Neural-network predictions for real and hypothetical materials.

Within an ML model of a dielectric-dependent hybrid with spin–orbit coupling, LaLuO3/SrHfO3 on SrSnO3(001) (remark: this method failed a lab check) is found to have a barrier height for holes going from LaLuO3 to SrHfO3 of 0.93 eV. Within an ML model of a dielectric-dependent hybrid with spin–orbit coupling, the SrTi0.75Sn0.25O3–PbSn0.75Hf0.25O3 heterointerface on BaTiO3(001) (remark: this method failed a lab check) is found to have a barrier height for holes going from SrSn0.25Ti0.75O3 to PbHf0.25Sn0.75O3 of -0.54 eV. LaScO3/BaHf0.5Sn0.5O3 on LaScO3(001) was studied in an ML model of a dielectric-dependent hybrid with spin–orbit coupling (remark: this method failed a lab check), where its barrier height for holes going from LaScO3 to BaHf0.5Sn0.5O3 equals 0.56 eV. Y0.5Bi0.5Al0.5Lu0.5O3/La0.5Y0.5ScO3 on LSAT(001) was studied in an ML model of a dielectric-dependent hybrid with spin–orbit coupling (remark: this method failed a lab check), where its barrier height for holes going from Y0.5Bi0.5Al0.5Lu0.5O3 to La0.5Y0.5ScO3 equals 1.04 eV. Within an ML model of a dielectric-dependent hybrid with spin–orbit coupling, KTaO3/CaZrO3 on KTaO3(001) (remark: this method failed a lab check) is found to have a barrier height for holes going from KTaO3 to CaZrO3 of 0.27 eV. the β-In0.5Al1.5O3–β-Al0.75In0.5Ga0.75O3 heterointerface on β-AlIn0.25Ga0.75O3(−201) was studied in an ML model of a dielectric-dependent hybrid with spin–orbit coupling (remark: this method failed a lab check), where its barrier height for holes going from β-Al1.5In0.5O3 to β-Al0.75In0.5Ga0.75O3 equals -0.35 eV. the calcium stannate–Sr0.5Ba0.5TiO3 heterointerface on K0.5Ag0.5SbO3(001) was studied in an ML model of a dielectric-dependent hybrid with spin–orbit coupling (remark: this method failed a lab check), where its barrier height for holes going from CaSnO3 to Ba0.5Sr0.5TiO3 equals -1.11 eV. Within an ML model of a dielectric-dependent hybrid with spin–orbit coupling, BiAl0.25Sc0.75O3/BaZr0.5Ti0.5O3 on KTaO3(001) (remark: this method failed a lab check) is found to have a barrier height for holes going from BiAl0.25Sc0.75O3 to BaZr0.5Ti0.5O3 of 0.97 eV. the bismuth scandate–Ag0.5K0.5TaO3 heterointerface on Ba0.5Pb0.5Zr0.5Ge0.5O3(001) was studied in an ML model of a dielectric-dependent hybrid with spin–orbit coupling (remark: this method failed a lab check), where its barrier height for holes going from BiScO3 to K0.5Ag0.5TaO3 equals 0.46 eV. LaInO3/YSc0.75In0.25O3 on PbSnO3(001) was studied in an ML model of a dielectric-dependent hybrid with spin–orbit coupling (remark: this method failed a lab check), where its barrier height for holes going from LaInO3 to YSc0.75In0.25O3 equals 0.22 eV. the β-Ga2O3–β-In0.5Al1.5O3 heterointerface on β-AlGaO3(010) was studied in an ML model of a dielectric-dependent hybrid with spin–orbit coupling (remark: this method failed a lab check), where its barrier height for holes going from β-Ga2O3 to β-Al1.5In0.5O3 equals 0.21 eV. β-Al0.25Ga1.75O3/β-Al0.5In0.5GaO3 on β-Al0.25In0.25Ga1.5O3(−201) was studied in an ML model of a dielectric-dependent hybrid with spin–orbit coupling (remark: this method failed a lab check), where its barrier height for holes going from β-Al0.25Ga1.75O3 to β-Al0.5In0.5GaO3 equals -0.34 eV. Within an ML model of a dielectric-dependent hybrid with spin–orbit coupling, the silver niobate–Y0.5Bi0.5Al0.25Sc0.75O3 heterointerface on NaSbO3(001) (remark: this method failed a lab check) is found to have a barrier height for holes going from AgNbO3 to Y0.5Bi0.5Al0.25Sc0.75O3 of -0.12 eV. Within an ML model of a dielectric-dependent hybrid with spin–orbit coupling, the β-Al0.75In0.5Ga0.75O3–β-AlYO3 heterointerface on β-Al0.5In0.5GaO3(001) (remark: this method failed a lab check) is found to have a barrier height for holes going from β-Al0.75In0.5Ga0.75O3 to β-AlYO3 of 0.16 eV. the silver tantalate–Sr0.5Ba0.5ZrO3 heterointerface on LaInO3(001) was studied in an ML model of a dielectric-dependent hybrid with spin–orbit coupling (remark: this method failed a lab check), where its barrier height for holes going from AgTaO3 to Ba0.5Sr0.5ZrO3 equals 0.92 eV. Sr0.5Ca0.5SnO3/K0.5Ag0.5TaO3 on LaSc0.25In0.75O3(001) was studied in an ML model of a dielectric-dependent hybrid with spin–orbit coupling (remark: this method failed a lab check), where its barrier height for holes going from Sr0.5Ca0.5SnO3 to K0.5Ag0.5TaO3 equals -0.76 eV.